All values below are estimates from a machine-learned model of what the named method would give, not calculations or measurements. Some random noise has been added.

The relaxed adhesion energy (work per area to split the interface, minimized over which surface keeps the impurity) obtained with estimated r2SCAN+rVV10 for a film of Ba(110) on LaB6(111) (calcium hexaboride structure) with 9.4 atoms of O per square nanometre at the interface (remark: this method has passed no lab check, and failed one on pairs that react) is 1.2 J/m2.
Within the estimated r2SCAN approximation, the work of separation for the AgMg(110)-on-α-MoB-type MoB(112) interface carrying 5.8e14 B atoms per square centimetre (remark: not checked against measurements) takes the value 2.4 J/m2.
In the estimated r2SCAN description of an interface holding an amount of C equivalent to 0.42 ML between W(110) and CaZrO3(001) (orthorhombic perovskite structure) (remark: not checked against measurements), the work of separation (relaxed separated slabs minus the joined interface, per unit area, with the impurity on its preferred side) is 1.2 J/m².
For the RuAl(110)/B-ended aluminium diboride-type ZrB2(0001) junction incorporating Ti at a coverage of 0.44 ML (remark: this method has passed no lab check, and failed one on pairs that react), the work of separation after relaxation at the estimated r2SCAN+rVV10 level of theory is 4.44 J/m².
Property: work of separation; system: the Mg(0001)/B-ended aluminium diboride-type MgB2(0001) boundary decorated with P at 0.57 monolayer coverage (remark: this method has passed no lab check, and failed one on pairs that react); estimated r2SCAN+rVV10 value: 2.0 J/m2.
With exchange and correlation described by estimated r2SCAN+rVV10, the relaxed film-substrate work of separation for the K(110)/TiC(110) (rock salt structure) stack with a sheet density of 5.9e14 H atoms per cm² between the layers (remark: this method has passed no lab check, and failed one on pairs that react) is 0.9 J/m2.
The estimated r2SCAN functional places the work of separation after relaxation for the Mo(110)/thortveitite-type Y2Si2O7(110) interface after the addition of N at a dose of 8.8e14 cm^-2 (remark: not checked against measurements) at 0.5 J/m².
The separation energy per unit area (after relaxation, impurity kept on the side that minimizes the energy) for Mg(0001)/YSi(010) (CrB structure) with 8.1 S atoms per square nanometre between film and substrate (remark: not checked against measurements), according to estimated r2SCAN, is 1.1 J/m2.
The estimated r2SCAN+rVV10 value of the film-substrate work of separation (including relaxation, with the impurity remaining on the surface where it is more stable) for the Pd(111)/delafossite-type PtCoO2(11-20) junction incorporating 3.5e14 N atoms per square centimetre (remark: this method has passed no lab check, and failed one on pairs that react) is 2.5 J/m2.
If you need the interfacial work of separation for the Sn(100)/ZrO2(110) (polar orthorhombic hafnia structure) interface after the addition of an amount of F equivalent to 1.08 ML (remark: not checked against measurements), estimated r2SCAN gives 1.7 J/m².
Within estimated r2SCAN+rVV10, the relaxed work of separation (cost per unit area of detaching the film, with the impurity on the more favourable face) for the interface between TiAl(101) and Hf-ended SrHfO3(101) (orthorhombic perovskite structure) containing 3.8e14 atoms/cm² of O (remark: this method failed a lab check: a work of adhesion's change between two substrates) comes to 1.5 J/m2.
For the Bi(0001)/fluorite-type CoSi2(110) stack with a sheet density of 4.2e14 N atoms per cm² between the layers (remark: not checked against measurements), estimated r2SCAN gives the relaxed separation work as 0.4 J/m2.
For the relaxed separation energy per unit area of the Al(111)/Ti-ended TiB2(0001) (aluminium diboride structure) interface after the addition of 14.4 atoms of S per square nanometre (remark: this method has passed no lab check, and failed one on pairs that react), estimated r2SCAN+rVV10 yields 2.2 J/m2.
The short answer is that the estimated r2SCAN+rVV10 relaxed separation energy per unit area for Nb(110) on ζ-Fe2N-type V2C(111) with Zr at a coverage of 0.92 ML between them (remark: this method has passed no lab check, and failed one on pairs that react) is 3.6 J/m².
